Machine-learning estimates, not calculations

1. NiAl(110) [Pm-3m]/LiPd(0001) [P-6m2] interface: ML-predicted r2SCAN+rVV10 interfacial work of separation 3.01 J/m^2
2. P63/mmc NiAs(10-10) on P42/mnm V8N(110): ML-predicted r2SCAN+rVV10 interfacial work of separation 4.03 J/m^2
3. TiSe2(0001) [P-3m1]/SrMg2N2(0001) [P-3m1] interface: ML-predicted r2SCAN+rVV10 (remark: this method failed a lab check: work of separation) interfacial work of separation 0.89 J/m^2
4. P63/mmc Dy(0001) on I4/mmm Li2CN2(101): ML-predicted r2SCAN+rVV10 (remark: this method failed a lab check: work of separation) interfacial work of separation 0.84 J/m^2
5. Fm-3m Ac(110) on P6/mmm CoSn(10-10): ML-predicted r2SCAN+rVV10 interfacial work of separation 2.63 J/m^2
6. BiGaO3(001) [Pcca]/Bi2TeO6(010) [Cmce] interface: ML-predicted r2SCAN+rVV10 interfacial work of separation 1.58 J/m^2
7. Sb(0001)/Mg-terminated KMgF3(001) (cubic perovskite structure) stack: ML-predicted r2SCAN+rVV10 (remark: this method failed a lab check: a work of adhesion's change between two substrates) interfacial work of separation 0.22 J/m^2
8. Ru(0001) [P6_3/mmc]/ScBO3(10-11) [R-3c] interface: ML-predicted r2SCAN+rVV10 (remark: this method failed a lab check: work of separation) interfacial work of separation 0.82 J/m^2
9. Ni3C(10-14) [R-3c]/ZrMo2O8(001) [C2/c] interface: ML-predicted r2SCAN+rVV10 (remark: this method failed a lab check: work of separation) interfacial work of separation 1.66 J/m^2
10. Er(10-11) [P6_3/mmc]/ZrN(100) [Fm-3m] interface: ML-predicted r2SCAN+rVV10 interfacial work of separation 2.41 J/m^2
11. V(110)/TiSi2(001) (C54 structure) stack: ML-predicted r2SCAN+rVV10 (remark: this method has passed no lab check, and failed one on pairs that react) interfacial work of separation 4.94 J/m^2
12. Pm-3m LuMg(100) on Fm-3m CdF2(110): ML-predicted r2SCAN+rVV10 (remark: this method failed a lab check: work of separation) interfacial work of separation 3.88 J/m^2
13. La(001)/CaO(001) (rock salt structure) stack: ML-predicted r2SCAN+rVV10 (remark: this method failed a lab check: a work of adhesion's change between two substrates) interfacial work of separation 0.7 J/m^2
14. Sc(0001)/SiO2(0001) (quartz structure) stack: ML-predicted r2SCAN+rVV10 (remark: this method failed a lab check: a work of adhesion's change between two substrates) interfacial work of separation 0.39 J/m^2
15. LaAlO3(11-20) [R-3c]/Ta2O5(100) [C2/c] interface: ML-predicted r2SCAN+rVV10 interfacial work of separation 1.32 J/m^2
16. TaTe2(20-1) [C2/m]/MoP2(021) [Cmc2_1] interface: ML-predicted r2SCAN+rVV10 interfacial work of separation 0.81 J/m^2